Estimated by a model fitted to DFT

Calculations on Pm-3m ScPt3(100) on Ccce AuSn4(010) with ML-predicted r²SCAN+rVV10 yield a work of separation per unit area of 2.8 J/m².
Calculations on cubic nickel monoaluminide (110)/hexagonal Hf$_5$Ge$_3$ (10$\bar{1}$1) with ML-predicted r²SCAN+rVV10 yield a work of separation per unit area of 2.9 J/m².
With ML-predicted r²SCAN+rVV10, we obtain for trigonal tantalum hemicarbide (10$\bar{1}$0)/orthorhombic germanium selenide (100) (remark: this method failed a lab check: work of separation) a work of separation per unit area of 2.8 J/m².
With ML-predicted r²SCAN+rVV10, we obtain for antiferroelectric lead zirconate (001)/tetragonal strontium hydride bromide (001) a work of separation per unit area of 0.5 J/m².
With ML-predicted r²SCAN+rVV10, we obtain for Fm-3m CoSi2(111) on P4/mmm FePt(001) a work of separation per unit area of 4 J/m².
With ML-predicted r²SCAN+rVV10, we obtain for Cr(110) on ZrC(110) (rock salt structure) (remark: this method has passed no lab check, and failed one on pairs that react) an interface separation energy of 4.5 J/m².
Calculations on hexagonal niobium diselenide (0001)/trigonal Co$_2$AlSi$_2$ (0001) with ML-predicted r²SCAN+rVV10 yield a work of separation per unit area of 0.9 J/m².
Calculations on tetragonal iron trigallide (001)/cubic barium zirconate (100) with ML-predicted r²SCAN+rVV10 yield a work of separation per unit area of 1.3 J/m².
Calculations on tetragonal Cu$_2$HgGeS$_4$ (001)/defect chalcopyrite zinc aluminum selenide (100) with ML-predicted r²SCAN+rVV10 yield a work of separation per unit area of 0.3 J/m².
With ML-predicted r²SCAN+rVV10, we obtain for hexagonal hafnium (10$\bar{1}$0)/orthorhombic Ti$_6$Ge$_5$ (010) a work of separation per unit area of 3.6 J/m².
Calculations on R-3m Tl2O(0001) on R-3m B6As(01-12) with ML-predicted r²SCAN+rVV10 yield a work of separation per unit area of 0.8 J/m².
With ML-predicted r²SCAN+rVV10, we obtain for bismuth (0001) on lithium gallate (100) (β-NaFeO2 type) (remark: this method failed a lab check: a work of adhesion's change between two substrates) an interface separation energy of 0.6 J/m².